Formula  Symmetry  System  Theory  Remark  Result
Ca4Te3S  Pmn21  interstitial S, in the growth that favours it most  ML-r2SCAN+rVV10 with HSE06 band edges  further charges may be stable  formation energy ΔEf with the Fermi level at the center of the bandgap 1.25 eV
SnVSbO₆  P-31c  -  ML-r2SCAN+U+rVV10  -  modulus of elasticity in shear 97 GPa
CaB2N6  Cmce  -  ML-r2SCAN  -  predicted electronic band gap 2.76 eV
TiAl(101) on LiF(001) (rock salt structure)  -  -  ML-r2SCAN+rVV10  this method failed a lab check  ideal work of separation 0.32 J m-2
Si₀.₅₄Al₀.₄₆O₁.₁₁₈N₀.₄₃₅ glass  -  -  ML-HSE06  a learned potential made the glass  predicted band gap including tail states 4.55 eV
S in Pd at 500 K  -  -  ML-r2SCAN  -  free energy of grain boundary segregation -1.12 eV
Ba2SeO  R-3m  O vacancy  ML-HSE06  further charges may be stable  (+/0) level relative to the valence band maximum 2.79 eV
Ba₃In₁₄Pt₁₁  R-3m  -  ML-r2SCAN  -  predicted electronic band gap 0.00 eV
ZnTiMoO₆ (011) surface  P-1  -  ML-PBEsol  -  E_surf 0.66 J m-2
Ni₃₈Nb₇B₅₅ glass  -  -  ML-r2SCAN  a learned potential made the glass  gravimetric density 6.90 g cm⁻³
Fm-3m Cu(100)/I4/mcm BaTe₂(112)  -  -  ML-r2SCAN+rVV10 with HSE06 band edges  this method failed a lab check  Schottky barrier to the conduction band 0.64 eV
CuZn(110) in contact with AlN(11−20)  -  -  ML-r2SCAN+rVV10  this method failed a lab check  ideal work of separation 1.60 J m-2
Dy₃₅Ge₁₄Sb₇Te₁₅  P3m1  -  ML-r2SCAN  -  unscreened plasma frequency ωp from the r²SCAN functional 2.02 eV
(ZnO)₀.₄₂₆(HfO₂)₀.₃₇₂(SnO₂)₀.₁₃₈(In₂O₃)₀.₀₆₄ glass  -  -  ML-r2SCAN  a learned potential made the glass  DC dielectric constant 16.5
Na₄Ca₆Ta₄Se₉O₉  R32  -  ML-r2SCAN  -  incompressibility 44.9 GPa
Ni(111) in contact with Y₂SiO₅(001)  -  -  ML-r2SCAN+rVV10  this method failed a lab check  ideal work of separation 1.17 J m-2